Estimated by a model fitted to DFT

When P63mc Ru7B3(0001) on Fm-3m Mg2Si(111) is calculated with ML-estimated r2SCAN+rVV10 (remark: this method failed a lab check: work of separation), the separation work is 3.22 J/m².
We ran ML-estimated r2SCAN+rVV10 on Pt₂Si (101)/AgCuS (100) (remark: this method failed a lab check: work of separation) and found that its separation work is 1.54 J/m².
We ran ML-estimated r2SCAN+rVV10 on Pnnm Pd2B(110) on P-3m1 Ta2C(0001) and found that its separation work is 3.98 J/m².
We ran ML-estimated r2SCAN+rVV10 on Ti₃InN (100)/KTaO₃ (110) (remark: this method failed a lab check: work of separation) and found that its separation work is 1.76 J/m².
When P4/mmm NbRu(101) on P6/mmm LaCu2(10-11) is calculated with ML-estimated r2SCAN+rVV10, the separation work is 2.82 J/m².
We ran ML-estimated r2SCAN+rVV10 on ThO₂ (111)/Bi₁₂SiO₂₀ (110) and found that its separation work is 0.66 J/m².
We ran ML-estimated r2SCAN+rVV10 on V₃Ge (110)/CdAs₂O₆ (101̄1) (remark: this method failed a lab check: work of separation) and found that its separation work is 4.33 J/m².
When YB₂ (101̄1)/W₅Si₃ (100) is calculated with ML-estimated r2SCAN+rVV10, the separation work is 2.74 J/m².
We ran ML-estimated r2SCAN+rVV10 on Ti (101̄0)/Ag (110) and found that its separation work is 2.88 J/m².
We ran ML-estimated r2SCAN+rVV10 on NbB₂ (0001)/NiS (112̄0) and found that its separation work is 3.85 J/m².
When ZrMo₂ (110)/CoSi₂ (110) is calculated with ML-estimated r2SCAN+rVV10, the separation work is 5.03 J/m².
We ran ML-estimated r2SCAN+rVV10 on C2/m NbAs2(001) on P4/mcc NbTe4(111) and found that its separation work is 1.97 J/m².
We ran ML-estimated r2SCAN+rVV10 on the interface between Cu₃Au (111) and TiO₂ (001) (anatase type) (remark: this method failed a lab check: a work of adhesion's change between two substrates) and found that its ideal work of separation (W_sep) is 1.01 J/m².
When MoC (101̄0)/TiSi₂ (021) (Cmcm) is calculated with ML-estimated r2SCAN+rVV10, the separation work is 3.35 J/m².
When the interface between Ni (001) and anti-CdI2-type Ta₂C (0001) is calculated with ML-estimated r2SCAN+rVV10 (remark: this method has passed no lab check, and failed one on pairs that react), the ideal work of separation (W_sep) is 5.67 J/m².
We ran ML-estimated r2SCAN+rVV10 on the interface between Pd (001) and GeO₂ (101) (rutile type) (remark: this method failed a lab check: a work of adhesion's change between two substrates) and found that its ideal work of separation (W_sep) is 1.56 J/m².
When CaI₂ (0001)/Ag₅SbS₄ (010) is calculated with ML-estimated r2SCAN+rVV10, the separation work is 0.18 J/m².
We ran ML-estimated r2SCAN+rVV10 on LaN (100)/Na₂Te (111) and found that its separation work is 0.38 J/m².
When ZrSi (010)/ThN (100) is calculated with ML-estimated r2SCAN+rVV10, the separation work is 2.11 J/m².
When Fm-3m Ag(100) on P63/mmc Al5C3N(0001) is calculated with ML-estimated r2SCAN+rVV10 (remark: this method failed a lab check: work of separation), the separation work is 1.34 J/m².
When BaMoO₃ (111)/Pd₃B (010) is calculated with ML-estimated r2SCAN+rVV10, the separation work is 3.19 J/m².
We ran ML-estimated r2SCAN+rVV10 on Fm-3m VN(100) on Cmcm ZrSi2(021) and found that its separation work is 1.45 J/m².
When Sr₄As₂O (101)/t-ZrO₂ (101) is calculated with ML-estimated r2SCAN+rVV10, the separation work is 0.89 J/m².
We ran ML-estimated r2SCAN+rVV10 on Li₂PdO₂ (011)/ZnTiO₃ (101̄4) and found that its separation work is 0.78 J/m².